Machine-learning estimates, not calculations

compound & functional & remark & work of separation [J/m²] \\
\hline
cubic BeS(110) covered by hexagonal LaZn₅(11-21) & ML-predicted r2SCAN+rVV10 & this method failed a lab check: work of separation & 0.71 \\
MgAl₂O₄(001) with a K(110) overlayer & ML-predicted r2SCAN+rVV10 & this method failed a lab check: a work of adhesion's change between two substrates & 0.34 \\